monoclinic Y2CaRuO6 (space group P2_1/c, monoclinic) by ML-r2SCAN+U => highest Γ-point LO phonon wavenumber 674 1/cm
rhombohedral MnSiF6 (space group R-3, rhombohedral) by ML-r2SCAN => highest Γ-point LO phonon wavenumber 846 1/cm